At the ML-r2SCAN level, V_{N}^× in LiNbN2 (I-42d) (N-rich chemical potentials) shows a formation energy of 3.55 eV.

At the ML-r²SCAN+rVV10 with HSE06 band edges level, monolayer MoS2 on Mg(0001) (remark: this method failed a lab check) shows an n-type SBH of 0.39 eV.

At the ML-r2SCAN level, gold in aluminum at 650 K shows a grain-boundary segregation free energy ΔG_seg of -0.44 eV.

According to ML-HSE06, N on Te's site in WMoTe2Se2 (P-6m2) (remark: further charges may be stable) has a (−/0) defect level above the top of the valence band of 0.56 eV.

According to ML-r2SCAN, Mg3Zr3Ti4Pt14 (C2/m) has an unscreened plasma frequency of 2.64 eV.

At the ML-r2SCAN level, a crystalline Mg3Pd gate on a-ZrO2 (remark: a learned potential made the glass; this method failed a lab check) shows an effective work function (EWF) of 3.51 eV.

At the ML-r²SCAN+rVV10 level, amorphous Ge45Zn28Ga22Se5 oxide (remark: a learned potential made the glass) shows a Young's modulus of elasticity of 75 GPa.

At the ML-r²SCAN+rVV10 with HSE06 band edges level, Fm-3m Al(111) on P21/c La2SiO5(10-1) (remark: this method failed a lab check) shows an n-type SBH of 2.05 eV.

According to ML-r2SCAN, Ba3NiBC2N3 (P63/m) has a formation energy per atom of -0.78 eV per atom.

At the ML-r2SCAN level, KCuLiP7 (P212121) (temperature: 300) shows an average lattice thermal conductivity κL at 300 K without isotope scattering (Boltzmann transport equation, r2SCAN) of 0.56 W m⁻¹ K⁻¹.

According to ML-r2SCAN, V_{O}^× in FeMnCrO4 (R3m) (O-rich chemical potentials) has a formation energy of 4.82 eV.

According to ML-r2SCAN, the V2Al2P (20-21) surface (P63/mmc) has a surface energy per unit area of 1.60 J m-2.

At the ML-r²SCAN+rVV10 with HSE06 band edges level, single-layer PbI2 supported on ZrTe2 (remark: this method failed a lab check) shows an n-type SBH of 0.80 eV.

According to ML-HSE06, CsAl2Hf2F15 (C2) has a predicted electronic band gap of 9.33 eV.

At the ML-r²SCAN+rVV10 level, amorphous NbHfYZrOx (Nb:Hf:Y:Zr = 55:24:17:4) (remark: a learned potential made the glass) shows a Young's modulus of elasticity of 98 GPa.

According to ML-r²SCAN+U+rVV10, the Cu2Ti2GeO8 (110) surface (C2/m) has an ionization potential of 7.31 eV.

At the ML-r2SCAN level, Mg3CuPd2Pt3 (P-62m) shows an unscreened plasma frequency of 5.01 eV.

According to ML-r2SCAN, the NaBaOsVO6 (111) surface (F-43m) has a surface energy per unit area of 1.01 J m-2.

At the ML-r²SCAN+rVV10 level, amorphous Sr83La17 oxide (remark: a learned potential made the glass) shows a mass per unit volume of 4.67 g/cm^3.

At the ML-r²SCAN+rVV10 level, Ga (010) on an Y2Si2O7 (111) (thortveitite structure) substrate (remark: this method failed a lab check) shows an interface separation energy of 0.71 J m-2.

According to ML-r²SCAN+rVV10, amorphous Ge19Sb20Te11Se50 (remark: a learned potential made the glass) has a formation energy of -0.13 eV per atom.

According to ML-r2SCAN, Ni3AuGa2 (Pmm2) has an unscreened plasma frequency of 5.15 eV.

At the ML-r2SCAN level, Li2Cu7Ga3 (I4/mmm) shows an electron-phonon resistivity at 300 K of 6.9 μΩ cm.

According to ML-r2SCAN, Hg4N (Pm-3m) has an orientation-averaged linear expansion coefficient α(300 K) of 21.6 ppm/K.

According to ML-r2SCAN, CaY5Zn6 (Cmmm) has an unscreened plasma frequency of 3.59 eV.

At the ML-r2SCAN level, Sc and Mg on each other's sites in AgMg2ScS4 (I-42m) (charge: 0) shows a total energy change on exchanging the positions of two nearby atoms of 0.88 eV.

According to ML-r²SCAN+rVV10 with HSE06 band edges, a film of CuAl (001) on SnO2 (110) (remark: this method failed a lab check) has an n-type SBH of -0.36 eV.

At the ML-HSE06 level, the magnesium indium oxide (100) surface (Fd-3m) (from the bulk band edges) shows an ionization potential of 7.07 eV.

At the ML-r2SCAN level, Rb2ScSi4O10F (P21/m) shows a predicted electronic band gap of 5.67 eV.

According to ML-r2SCAN, the titanium dioxide (100) surface (P42/mnm) has an ionization potential of 7.75 eV.

At the ML model of a dielectric-dependent hybrid with spin–orbit coupling level, SrSn0.25Ti0.75O3/SrZr0.25Sn0.75O3 on BaSnO3(001) (remark: this method failed a lab check) shows a CBM of SrZr0.25Sn0.75O3 relative to SrSn0.25Ti0.75O3 of 0.94 eV.

At the ML-r2SCAN level, the a-SiO2/a-HfO2 interface with La–Pa oxide interlayer (cation ratio 50:50) (remark: a learned potential made the glass; this method failed a lab check; the HfO2 is largely crystalline) shows a threshold-voltage change (ΔVTH) of -0.347 V.